compound; method; remark; predicted band gap energy by the Tauc method [eV]
a-Ge-As-S (30 at.% As and 20 at.% S, balance Ge); ML-r2SCAN with HSE06's shift; "a learned potential made the glass; this method failed a lab check"; 0.5
amorphous As45Zr7Se48; ML-r2SCAN with HSE06's shift; "a learned potential made the glass; this method failed a lab check"; 1.4